| compound | symmetry | method | me* [m_e] |
|---|---|---|---|
| K2Mg3Te4 | Cm | ML-r2SCAN+rVV10 | 0.258 |
| Ra2LaAsO6 | Fm-3m | ML-DFT-r2SCAN | 0.49 |
| MgIn2GeN4 | I-42m | ML-r2SCAN, without spin-orbit coupling, over all directions | 0.156 |
| Sr4Ca4H15Br | P-3m1 | ML-DFT-r2SCAN | 0.86 |
| MgZn4CdP2Cl6 | P21 | ML-r2SCAN+rVV10 | 0.34 |
| H10C6Se4I2O5 | P-1 | ML-r2SCAN+rVV10 | 2.26 |
| Bi2TiO5 | C2/m | ML-DFT-r2SCAN | 0.79 |
| ZnNiP2S6 | P-31m | ML-r2SCAN+rVV10 | 5.1 |
| Lu3ScS6 | R3 | ML-r2SCAN+rVV10 | 1.21 |
| Ba6ScNb3Al2O18 | P21 | ML-r2SCAN+U | 1.60 |
| ordered Cs0.25Na0.75FeSe2 | Immm | ML-r2SCAN+rVV10 | 5.8 |
| ordered Mg0.5Cd0.5Sb | P212121 | ML-r2SCAN+rVV10, without spin-orbit coupling, over all directions | 0.256 |